{"compound": "ZnYF5", "space_group": "No. 15", "method": "ML-r2SCAN shifted to the HSE06 gap", "direct absorption edge (α = 1 μm⁻¹) [eV]": 8.62}
{"compound": "Rb4CePu3S8", "space_group": "R-3m", "method": "ML-r2SCAN+rVV10 shifted to the HSE06 gap", "direct absorption edge (α = 1 μm⁻¹) [eV]": 2.57}
{"compound": "C14H14BrFO", "space_group": "P1", "method": "ML-r2SCAN+rVV10 shifted to the HSE06 gap", "direct absorption edge (α = 1 μm⁻¹) [eV]": 4.54}
{"compound": "Na4SrU3O12", "space_group": "Im-3m", "method": "ML-r2SCAN shifted to the HSE06 gap", "direct absorption edge (α = 1 μm⁻¹) [eV]": 4.24}
{"compound": "HfGa3Br7", "space_group": "No. 8", "method": "ML-r2SCAN+rVV10 shifted to the HSE06 gap", "direct absorption edge (α = 1 μm⁻¹) [eV]": 3.23}
{"compound": "Mg4FrP3", "space_group": "No. 123", "method": "ML-r2SCAN+rVV10 shifted to the HSE06 gap", "direct absorption edge (α = 1 μm⁻¹) [eV]": 2.61}
{"compound": "HgAg2Li2Sr2F15", "space_group": "No. 10", "method": "ML-r2SCAN shifted to the HSE06 gap", "direct absorption edge (α = 1 μm⁻¹) [eV]": 1.87}
{"compound": "Cd2HgMgTe4", "space_group": "No. 82", "method": "ML-r2SCAN+rVV10 shifted to the HSE06 gap", "direct absorption edge (α = 1 μm⁻¹) [eV]": 1.58}